Crystal & Symmetry & Case & Method & Remark & Result \\
\hline
Al3 Ga3 In1 & No. 107 & - & ML-r²SCAN, from the Fermi surface & - & average plasma frequency 9.29 eV \\
amorphous Ti50Te50 oxide & - & - & ML-r²SCAN+rVV10 & a learned potential made the glass & formation energy relative to the pure elements -2.18 eV/atom \\
K2Ti2O3Se2 & C2/m & - & ML-r²SCAN+U & - & formation energy per atom -2.34 eV/atom \\
Ba2 P1 Sb1 Zn1 & No. 11 & (001) surface, from the bulk band edges & ML-r²SCAN+rVV10 & - & ionisation energy 2.29 eV \\
In₀.₈₇₅Al₀.₁₂₅As₀.₈₁₂₅Sb₀.₁₈₇₅/AlAs heterojunction on GaSb(001) & - & - & ML-HSE06 + SOC & this method failed a lab check & conduction band step from In₀.₈₇₅Al₀.₁₂₅As₀.₈₁₂₅Sb₀.₁₈₇₅ to AlAs 0.61 eV \\
Na1 O6 Si2 Tb1 & No. 2 & - & ML-r2SCAN meta-GGA & - & electronic dielectric permittivity εel (r2SCAN meta-GGA) 2.80 \\
single-layer SnS₂/HfTe₂ interface & - & - & ML-r²SCAN+rVV10 with HSE06 band edges & this method failed a lab check & Schottky barrier height for electrons 0.26 eV \\
rhombohedral GeTe(112̄0)/cubic BaF₂(110) heterointerface & - & - & ML-r²SCAN+rVV10 with HSE06 band edges & - & valence band step from BaF₂ to GeTe 4.43 eV \\
Ga1 O6 Sm3 & No. 36 & - & ML-GW (G0W0 from HSE06) & 4f levels left out & estimated energy gap 6.35 eV \\
O6 Pt2 Sn1 & No. 6 & - & ML-HSE06 hybrid DFT & - & estimated energy gap 2.78 eV \\
Cu8 Sb1 & No. 63 & (001) surface & ML-r2SCAN meta-GGA & - & electron work function 4.57 eV \\
NiP3O9 & P-1 & neutral P vacancy, P-rich & ML-r2SCAN meta-GGA & - & E_f 10.26 eV \\